Estimates, from a fitted model

# ML-estimated band gap [eV]; ML-estimated formation energy [eV/atom]; ML-estimated bulk modulus [GPa]; ML-estimated melting point T_m [kelvins]; ML-estimated shear modulus [gigapascals]
Pb0.81Sn0.19Te (space group Fm-3m, #225) is 0.11, -0.35, 40.7, 1138, 24
Sn0.3TePb0.7 is 0.12, -0.35, 40.8, 1126, 24
Ga0.2In1.8S3 is 2.27, -0.77, 56, 1270, 23
Co0.05Cr0.95TaO4 is 2.86, -2.80, 188, 2241, 110
Cu2Fe0.94Cd0.06SiSe4 (space group I-42m, #121) is 1.80, -0.41, 70, 1130, 26
ScFe2SbO6 (space group P2_1/c, #14) is 1.83, -2.20, 179, 1785, 78
DyBSb2O8 is 3.51, -2.36, 133, 1619, 60
NbGdLaNa3O7 is 4.21, -2.95, 87, 1704, 47
K3GdAs2O8 is 5.11, -2.31, 51, 1446, 26
Li6Ti0.75Si1.25O7 is 4.76, -2.71, 84, 1411, 56
Fe2Li3SbO6 is 2.15, -1.91, 120, 1508, 60
Li5Mo8AsH6O32 is 3.45, -1.88, 37.2, 843, 21
Zn0.9Sb0.1O is 3.21, -1.74, 136, 1769, 44
Cs2SbAsO6 is 4.20, -1.84, 32.4, 1158, 17
NaLa2C3Se1.8O7.2F (space group P-6m2, #187) is 3.75, -2.26, 63, 1144, 27
SrAlSi4N7 is 5.02, -1.40, 186, 2140, 110